Machine-learning estimates, not calculations

When Al on C's site next to B on C's site in 4H-SiC (space group P63mc) is calculated with ML-estimated HSE06, the association energy for (Al$_{\mathrm{C}}$-B$_{\mathrm{C}}$)$^{2-}$ from Al$_{\mathrm{C}}^{-}$ + B$_{\mathrm{C}}^{-}$ (energy released on pairing) is -0.5 eV.
When the Li–O complex (LiSi–ON) in beta-Si$_3$N$_4$ is calculated with ML-estimated HSE06 (remark: shallow levels aren't counted), the charge-state transition level (-/2-) referenced to the VBM is 1.71 eV.
When the Sn–N complex (Sn$_{\mathrm{Hf}}$–N$_{\mathrm{i}}$) in monoclinic HfO$_2$ (space group P2$_1$/c, no. 14) is calculated with ML-estimated HSE06 (remark: shallow levels aren't counted), the charge-state transition level (-/3-) referenced to the VBM is 3.67 eV.
When the vacancy–K complex (Vac$_{\mathrm{Al}}$–K$_{\mathrm{i}}$) in w-AlN is calculated with ML-estimated HSE06, the association energy for (Vac$_{\mathrm{Al}}$-K$_{\mathrm{i}}$)$^{+}$ from Vac$_{\mathrm{Al}}^{0}$ + K$_{\mathrm{i}}^{+}$ (energy released on pairing) is 1.63 eV.
We ran ML-predicted r2SCAN on Cr$_{\mathrm{i}}$ migration in wurtzite GaN (charge state +1) and found that its migration barrier is 1.5 eV.
When the Si–Sn complex (SiO–SnAl) in alpha-Al$_2$O$_3$ (space group R$\bar{3}$c, no. 167) is calculated with ML-estimated HSE06, the association energy for (Si$_{\mathrm{O}}$-Sn$_{\mathrm{Al}}$)$^{+}$ from Si$_{\mathrm{O}}^{0}$ + Sn$_{\mathrm{Al}}^{+}$ (energy released on pairing) is 1.04 eV.
When Cl on O's site next to O on Zn's site in wurtzite ZnO (space group P63mc) is calculated with ML-HSE06 (remark: shallow levels aren't counted), the charge-state transition level (+/0) referenced to the VBM is 1.51 eV.
When S on O's site next to interstitial Cu in beta-Ga2O3 (space group C2/m) is calculated with ML-estimated HSE06, the association energy for neutral pair from neutral constituents (energy released on pairing) is 0.34 eV.